Machine-learning estimates, not calculations

With ML-estimated r2SCAN, we obtain for W atom at an interstitial site in the +4 charge state in bixbyite Sc2O3 a kinetic barrier to long-range diffusion of 2.17 eV.

With surrogate HSE06, we obtain for the Al_La-Mg_La complex in hexagonal La2O3 (P-3m1) a binding energy (positive if they attract) (Al_La(0) + Mg_La(-1) → Al_La–Mg_La(-1)) of 0.18 eV.

Calculations on B in interstitial configuration, q = +1 in AlN (P63mc) (wurtzite) with ML-r2SCAN yield a migration barrier of 1.19 eV.

Calculations on a complex of a Cu interstitial and a Na interstitial in silicon with ML-HSE06 yield a binding energy of the complex formed via Cu_i(0) + Na_i(+1) → Cu_i–Na_i(+1) of 0.18 eV.

With ML-predicted HSE06, we obtain for a complex of rhenium in place of one gallium atom and a silicon atom occupying a gallium site in wurtzite GaN (remark: shallow levels aren't counted) a E(+1/0) − E_VBM of 2.56 eV.

Calculations on the 1NN complex of substitutional Cu on the Si site with P occupying one Si site in 3C-SiC with surrogate HSE06 (remark: shallow levels aren't counted) yield a -1/-2 level, VBM-referenced of 1.75 eV.

With ML-predicted r2SCAN, we obtain for tellurium migration by the vacancy mechanism in TaC (Fm-3m) (rock-salt, on C's site, paired with a vacancy of C) a migration barrier of 4.66 eV.

Calculations on the first-neighbour pair formed by a single Sr atom replacing Al and one H atom in an interstitial position in alpha-Al2O3 (R-3c) with surrogate HSE06 yield a neutral binding energy of 5.91 eV.

With estimated HSE06, we obtain for the Ga_O-S_O pair in α-quartz SiO2 (remark: shallow levels aren't counted) a thermodynamic +1/0 level above the valence band of 3.82 eV.

With estimated HSE06, we obtain for a vacancy of O next to interstitial F in ceria (CeO2) (Fm-3m) (remark: shallow levels aren't counted) an energy of the +2/+1 transition above the valence band top of 0.57 eV.

Calculations on Na on Ge's site next to interstitial Mn in rutile GeO2 (P42/mnm) with surrogate HSE06 (remark: shallow levels aren't counted) yield a transition level above valence band (0/-1) of 2.03 eV.

With ML-predicted HSE06, we obtain for the Zn_Zr-V_O complex in zircon, ZrSiO4 (remark: shallow levels aren't counted) a ε(+2/+1) referenced to the valence band edge of 0.4 eV.

With ML-estimated HSE06, we obtain for the +1 state of Na_int in rhombohedral LiTaO3 a migration barrier of 1.43 eV.

With estimated HSE06, we obtain for the Cl_i-H_i complex in rhombohedral LaAlO3 a binding energy associated with Cl_i(+1) + H_i(+1) → Cl_i–H_i(+2) of 0.29 eV.

Calculations on the Ca_Mg-Ca_Mg complex in rock-salt MgO with surrogate HSE06 (remark: shallow levels aren't counted) yield a transition level below conduction band (+1/0) of 6.39 eV.

Calculations on a single As atom replacing O immediately neighbouring an empty Hf lattice site in polar orthorhombic HfO2 with ML-HSE06 (remark: shallow levels aren't counted) yield a transition level above valence band (+1/-1) of 2.67 eV.